Estimated by a model fitted to DFT

| Crystal | Method | Remark | W_sep [J/m2] |
|---|---|---|---|
| rhombohedral Ti8C5(01-12)/hexagonal YCu5(0001) | ML-r2SCAN+rVV10 | - | 2.8 |
| cubic LaH2(111)/hexagonal TaSi2(0001) | ML-r2SCAN+rVV10 | - | 2.3 |
| P63/mmc Zr2InN(0001) on I41/amd HfSiO4(100) | ML-r2SCAN+rVV10 | this method failed a lab check: work of separation | 2 |
| hexagonal PtSb(10-10)/cubic Rh(100) | ML-r2SCAN+rVV10 | - | 2.8 |
| hexagonal Nb4AlC3(0001)/cubic LaRh2(110) | ML-r2SCAN+rVV10 | - | 4.1 |
| rhombohedral Ti5Al2C3(0001)/orthorhombic Cr3C(010) | ML-r2SCAN+rVV10 | - | 5.5 |
| Pt(111) on N-terminated Ti3AlN(111) | ML-r2SCAN+rVV10 | this method has passed no lab check, and failed one on pairs that react | 4.1 |
| P4/mbm V3B2(110) on Pm-3m SrTl(100) | ML-r2SCAN+rVV10 | - | 2.6 |
| rhombohedral RbDyO2(10-14)/rhombohedral RbHoO2(10-14) | ML-r2SCAN+rVV10 | - | 1.5 |
| orthorhombic NiSi(011)/orthorhombic Cs2S3(110) | ML-r2SCAN+rVV10 | this method failed a lab check: work of separation | 0.7 |
| hexagonal Zr5Al3C(0001)/hexagonal Hf5Ge3(0001) | ML-r2SCAN+rVV10 | - | 4.3 |
| hexagonal Ti(0001)/cubic MgRh2O4(111) | ML-r2SCAN+rVV10 | this method failed a lab check: work of separation | 4.8 |